Machine-learning estimates, not calculations

Crystal & Symmetry & System & Theory & Result \\
\hline
2H-tungsten disulphide & P6$_{3}$/mmc, hexagonal & $\mathrm{Si_{S}}$-$\mathrm{V_{S}}$ complex & ML-predicted DFT-HSE06 & binding energy (positive if they attract) (Si_S(-1) + v_S(-1) → Si_S–v_S(-2)) 0.26 eV \\
4H-SiC & P63mc & Si on C's site next to a vacancy of Si & estimated DFT-HSE06 & binding energy (positive if they attract) (Si_C(0) + v_Si(-2) → Si_C–v_Si(-2)) 2.52 eV \\
wurtzite GaN & P63mc & Mn on Ga's site next to Te on N's site & surrogate DFT-HSE06 & binding energy (positive if they attract) (Mn_Ga(-1) + Te_N(+1) → Mn_Ga–Te_N(0)) 1.02 eV \\
β-Ga2O3 & C2/m & C on O's site next to interstitial F & surrogate DFT-HSE06 & binding energy (positive if they attract) (between neutral defects) 2.06 eV \\
silicon & - & $\mathrm{N_{Si}}$-$\mathrm{Li_{i}}$ complex & estimated DFT-HSE06 & binding energy (positive if they attract) (Fermi level at mid-gap) 0.88 eV \\
C & Fd-3m & Pd on C's site next to interstitial H & estimated DFT-HSE06 & binding energy (positive if they attract) (Fermi level at the conduction band's bottom) 0.34 eV \\
monoclinic IGZO & P2/m, monoclinic & $\mathrm{Ba_{In}}$-$\mathrm{In_{i}}$ complex, compositionally ordered alloy & ML-DFT-HSE06 & binding energy (positive if they attract) (Ba_In(-1) + In_i(+3) → Ba_In–In_i(+2)) 1.83 eV \\
cubic Y2O3 & Ia-3 & Ga on O's site next to Ge on Y's site & ML-predicted DFT-HSE06 & binding energy (positive if they attract) (Ga_O(+3) + Ge_Y(+1) → Ga_O–Ge_Y(+4)) 1.22 eV \\
monoclinic HZO & Pc, monoclinic & $\mathrm{Ba_{Hf}}$-$\mathrm{Hf_{Zr}}$ complex, compositionally ordered alloy & ML-DFT-HSE06 & binding energy (positive if they attract) (Ba_Hf(0) + Hf_Zr(0) → Ba_Hf–Hf_Zr(0)) 0.2 eV \\
HfO2 & Pca21 & As on Hf's site next to Mg on Hf's site & ML-predicted DFT-HSE06 & binding energy (positive if they attract) (between neutral defects) 3.08 eV \\
wurtzite BeO & P63mc & S on O's site next to interstitial K & surrogate DFT-HSE06 & binding energy (positive if they attract) (Fermi level at the valence band's top) -1.12 eV \\
alpha-stannous oxide & P4/nmm, tetragonal & $\mathrm{Mg_{Sn}}$-$\mathrm{Y_{Sn}}$ complex & ML-predicted DFT-HSE06 & binding energy (positive if they attract) (between neutral defects) 0.27 eV \\
rutile germania & P4$_{2}$/mnm, tetragonal & $\mathrm{Al_{Ge}}$-$\mathrm{Si_{O}}$ complex & ML-predicted DFT-HSE06 & binding energy (positive if they attract) (Al_Ge(-1) + Si_O(+4) → Al_Ge–Si_O(+3)) 2.09 eV \\
tetragonal STO & - & $\mathrm{Sc_{Ti}}$-$\mathrm{Zn_{Sr}}$ complex & ML-estimated DFT-HSE06 & binding energy (positive if they attract) (Fermi level at the conduction band's bottom) -0.11 eV \\
gallium(III) arsenide & - & $\mathrm{Sc_{Ga}}$-$\mathrm{Sn_{Ga}}$ complex & surrogate DFT-HSE06 & binding energy (positive if they attract) (Sc_Ga(0) + Sn_Ga(+1) → Sc_Ga–Sn_Ga(+1)) 0 eV \\
zinc-blende InP & F-43m & Ga on P's site next to Sn on In's site & surrogate DFT-HSE06 & binding energy (positive if they attract) (between neutral defects) 1.31 eV \\
monoclinic ZrO2 & P21/c & Ca on Zr's site next to Cu on Zr's site & ML-predicted DFT-HSE06 & binding energy (positive if they attract) (Ca_Zr(0) + Cu_Zr(0) → Ca_Zr–Cu_Zr(0)) 1.13 eV \\
gallium(III) phosphide & - & $\mathrm{As_{P}}$-$\mathrm{C_{P}}$ complex & ML-estimated DFT-HSE06 & binding energy (positive if they attract) (Fermi level at mid-gap) 0.07 eV \\
zinc-blende ZnS & F$\bar{4}$3m, cubic & $\mathrm{Al_{Zn}}$-$\mathrm{Se_{S}}$ complex & ML-DFT-HSE06 & binding energy (positive if they attract) (Al_Zn(+1) + Se_S(0) → Al_Zn–Se_S(+1)) 0.07 eV \\
c-boron nitride & - & $\mathrm{Si_{B}}$-$\mathrm{Sn_{B}}$ complex & ML-predicted DFT-HSE06 & binding energy (positive if they attract) (Si_B(+1) + Sn_B(+1) → Si_B–Sn_B(+2)) -0.95 eV \\
bixbyite In2O3 & Ia-3 & Ba on In's site next to W on In's site & ML-predicted DFT-HSE06 & binding energy (positive if they attract) (between neutral defects) 3.16 eV \\
aluminum nitride & - & $\mathrm{Ge_{Al}}$-$\mathrm{Nb_{Al}}$ complex & ML-DFT-HSE06 & binding energy (positive if they attract) (Ge_Al(-1) + Nb_Al(-1) → Ge_Al–Nb_Al(-2)) 0.88 eV \\
θ-aluminum oxide & - & $\mathrm{C_{O}}$-$\mathrm{Li_{Al}}$ complex & estimated DFT-HSE06 & binding energy (positive if they attract) (between neutral defects) 5.01 eV \\
alpha-quartz silicon dioxide & - & $\mathrm{N_{O}}$-$\mathrm{Zn_{Si}}$ complex & surrogate DFT-HSE06 & binding energy (positive if they attract) (N_O(+1) + Zn_Si(0) → N_O–Zn_Si(+1)) 3.31 eV \\